Estimates from a network trained on simulations.

When AlO(OH) (aluminum oxyhydroxide) (No. 129) (at 300 K) is calculated with ML-r2SCAN+U+rVV10, the isochoric heat capacity is 2.93 MJ/(m³ K). When Na<sub>4</sub>Sc<sub>3</sub>Si<sub>3</sub>O<sub>12</sub>Cl (No. 62) (at 300 K) is calculated with ML-r2SCAN, the isochoric heat capacity is 2.29 MJ/(m³ K). When SrHfTeO<sub>6</sub> (No. 149) (at 300 K) is calculated with ML-r2SCAN, the isochoric heat capacity is 2.11 MJ/(m³ K). We ran ML-r2SCAN+rVV10 on CdGa<sub>2</sub>SnP<sub>4</sub> (No. 160) (at 300 K) and found that its isochoric heat capacity is 1.65 MJ/(m³ K). We ran ML-r2SCAN on Na<sub>4</sub>BeGaSi<sub>4</sub>O<sub>12</sub>Br (No. 82) (at 300 K) and found that its isochoric heat capacity is 1.97 MJ/(m³ K). We ran ML-r2SCAN+rVV10 on CsScTe<sub>2</sub> (No. 166) (at 300 K) and found that its isochoric heat capacity is 1.13 MJ/(m³ K). When KLaGeO<sub>3</sub> (No. 12) (at 300 K) is calculated with ML-r2SCAN, the isochoric heat capacity is 1.94 MJ/(m³ K). When Na<sub>3</sub>NbO<sub>4</sub> (sodium orthoniobate) (No. 12) (at 300 K) is calculated with ML-r2SCAN, the isochoric heat capacity is 2.79 MJ/(m³ K). We ran ML-r2SCAN+rVV10 on Hg<sub>3</sub>SbAsS<sub>3</sub> (No. 14) (at 300 K) and found that its isochoric heat capacity is 1.50 MJ/(m³ K). We ran ML-r2SCAN on AcLaC<sub>3</sub>N<sub>6</sub> (No. 164) (at 300 K) and found that its isochoric heat capacity is 1.60 MJ/(m³ K). We ran ML-r2SCAN on NO6RbW (Pmn21) (T/K = 300) and found that its isochoric heat capacity is 1.89 MJ/(m³ K). When SnCd(PO<sub>4</sub>)<sub>2</sub> (No. 15) (at 300 K) is calculated with ML-r2SCAN, the isochoric heat capacity is 2.21 MJ/(m³ K).